# Approximate values from a learned model for known or invented materials

According to ML-r²SCAN, BaY5Al3 (P-62m, No. 189) has a rigidity modulus of 28.2 GPa.
According to ML-r²SCAN, non-crystalline Hf–Si–Ba–O–N (26 at.% Hf, 9.6 at.% Si, 2.7 at.% Ba, 37.7 at.% O and 24.1 at.% N) (remark: a learned potential made the glass) has a static k value of 17.4.
According to ML-PBEsol, Zr3TlO (Cmcm, No. 63) has a room-temperature resistivity of 52 μΩ cm.
According to ML-r2SCAN+rVV10, ordered Zn0.5Cd0.5Te0.75Se0.25 (I-42d, No. 122) has a CBM effective mass of 0.112 m0.
According to ML-r²SCAN, Sc2P3N7 (P-421m) has a rigidity modulus of 122 GPa.
At the ML-r²SCAN level, BaMo6Se6 (P-6, No. 174) shows a predicted energy band gap of 0.00 eV.
At the ML-r²SCAN level, ErSb on AlGaAs2(110) shows a γ_int of 0.45 J m⁻².
At the ML-HSE06+SOC level, InGaAs (12.5% In)/GaPSb (43.75% Sb), (001) orientation, at the in-plane lattice constant of GaAs (remark: this method failed a lab check) shows a valence band offset of In0.125Ga0.875As with respect to GaP0.5625Sb0.4375 of -0.27 eV.
At the ML-r2SCAN+rVV10 with HSE06 band edges level, Ni(001) on Ca-ended CaTiO3(010) (orthorhombic perovskite structure) shows an electron barrier height of 0.99 eV.
At the ML-r²SCAN level, a neutral missing zinc atom (v_Zn) in Ba4Sr2Al3Zn6In3Ge12 (Amm2, No. 38) (zinc-rich environment) shows an E_f of 0.43 eV.
According to ML-r²SCAN, Ca3Ti on top of a-Al2O3 (remark: a learned potential made the glass; this method failed a lab check) has an effective workfunction Φ_eff of 3.29 eV.
At the ML-r²SCAN level, Eu5Hf3S12 (P2/m) shows a rigidity modulus of 33.7 GPa.
According to ML-r2SCAN+rVV10, Zn3Sb2P4 (Pna21, No. 33) has a predicted energy band gap of 0.87 eV.
At the ML-r2SCAN with HSE06 band edges level, a ZrRuSi/Si(110) Schottky junction, with segregated In (remark: this method failed a lab check) shows an electron barrier height of 0.38 eV.
According to ML-r2SCAN+rVV10, KLaTiS4 (P21/m, No. 11) has a rigidity modulus of 12.4 GPa.
According to ML-r2SCAN+U, Ni2AlNbO6 (R3, No. 146) has a predicted energy band gap of 3.23 eV.